Estimated by a model fitted to DFT

ML-HSE06 predicts that Be substituting for Hf directly beside W on the Hf sublattice in ferroelectric orthorhombic HfO2 (remark: shallow levels aren't counted) has a position of the +2/+1 level above the VBM of 1.06 eV.